Machine-learning estimates, not calculations

{"formula": "monoclinic HfO2", "case": "Li occupying one Hf site in the first coordination shell of Hf on the O sublattice", "xc": "ML-HSE06", "remark": "shallow levels aren't counted", "thermodynamic charge transition level (-3/-4) from the valence band [eV]": 5.68}
{"formula": "wurtzite AlN", "sg": "P63mc", "case": "Li interstitial paired with a N interstitial", "xc": "ML-estimated HSE06", "remark": "shallow levels aren't counted", "transition level above valence band (+2/+1) [eV]": 1.23}
{"formula": "α-quartz SiO2", "case": "Nb_Si-F_i pair", "xc": "ML-HSE06", "remark": "shallow levels aren't counted", "thermodynamic charge transition level (0/-1) from the valence band [eV]": 5.81}
{"formula": "cubic BN", "case": "Ga on N's site next to Hf on B's site", "xc": "estimated HSE06", "remark": "shallow levels aren't counted", "transition level for +2/+1 relative to the VBM [eV]": 1.13}
{"formula": "silicon", "case": "substitutional Te on the Si sublattice paired with a K_i interstitial", "xc": "surrogate HSE06", "remark": "shallow levels aren't counted", "position of the +2/+1 level above the VBM [eV]": 0.39}
{"formula": "4H-SiC", "sg": "P63mc", "case": "vanadium (V, which isn't a vacancy) on Si's site next to Zn on C's site", "xc": "estimated DFT-HSE06", "remark": "shallow levels aren't counted", "(0/+) charge transition level above the VBM [eV]": 0.73}
{"formula": "monoclinic ZrO2", "case": "S on O's site next to Sc on Zr's site", "xc": "ML-predicted HSE06", "remark": "shallow levels aren't counted", "transition level above valence band (+3/+1) [eV]": 1.69}
{"formula": "C", "sg": "Fd-3m", "case": "S occupying one C site and Cl substituting for C on neighbouring sites", "xc": "surrogate HSE06", "remark": "shallow levels aren't counted", "E(+1/0) − E_VBM [eV]": 2.57}